Neural-network predictions for real and hypothetical materials (not first-principles results):

When triclinic BaF7Sb (P-1) is calculated with ML-r2SCAN shifted to the HSE06 gap, the reciprocal dispersive power is 81. We ran ML-r2SCAN+rVV10 and r2SCAN on BaCu2ZrS4 (I222) and found that its hole effective mass including the polaron correction is 0.79 m_0. When tetragonal AgAu2Cu6Zn5 (P4/mmm) is calculated with ML-r2SCAN meta-GGA, the unscreened intraband plasma energy is 8.11 eV. When cubic Cl6K2NaTb (Fm-3m) is calculated with ML-r2SCAN+rVV10 and r2SCAN, the average LO phonon energy is 20.8 meV. When monoclinic Ga7Se10 (C2) (at 300 K) is calculated with ML-r2SCAN+rVV10, the 50% thermal conductivity accumulation frequency is 29.0 cm-1. When monoclinic F2O2Sr2 (C2/m) is calculated with ML-r2SCAN+rVV10, the volumetric mass density is 4.45 g/cm^3. We ran ML-r2SCAN meta-GGA on a neutral Ir vacancy in Mg3Ir (P63/mmc) (Ir-rich) and found that its unrelaxed defect formation energy is 2.25 eV. When ScRu2 (P63/mmc) is calculated with ML-r2SCAN meta-GGA, the mean-field transition temperature TMF is 28 K. We ran ML-r2SCAN meta-GGA on tetragonal AuMg2 (I4/mmm) and found that its lowest Drude plasma frequency is 7.02 eV. We ran ML-r2SCAN shifted to the HSE06 gap on trigonal Cs4O12Pt3Ta (P-31m) and found that its reciprocal dispersive power is 9.6. We ran ML-r2SCAN meta-GGA on monoclinic Al7Ir4La3 (C2/m) and found that its ħω_p (max) is 4.33 eV. When monoclinic Au4Ga3Rh4Y6Zn4 (C2) is calculated with ML-r2SCAN meta-GGA, the Im ε_inter at ħω = 1.5 eV is 21.8. When monoclinic FeO12P4Zn (C2/c) is calculated with ML-HSE06 hybrid DFT, the electronic polarizability volume is 18.1 Å³ per formula unit. When orthorhombic Na2PRb (Pmmn) is calculated with ML-r2SCAN+rVV10 shifted to the HSE06 gap, the refractive index along the c axis at 589 nm is 2.98. We ran ML-r2SCAN meta-GGA on Ni8In (P2/m) and found that its Js is 0.494 T. When hexagonal B8GaMg2Sc (P6/mmm) is calculated with ML-r2SCAN meta-GGA, the CIELAB lightness L* is 70.0.